At the ML-r2SCAN+rVV10 with HSE06 band edges level, Ga (001) [Cmce] on top of Sr₃GaN₃ (0001) [P6₃/m] (remark: this method failed a lab check) shows a hole barrier of 1.90 eV. At the ML-r2SCAN+rVV10 with HSE06 band edges level, YP (100) [Fm-3m] on top of SrGa₄O₇ (110) [C2/c] (remark: this method failed a lab check) shows a hole barrier of 3.56 eV.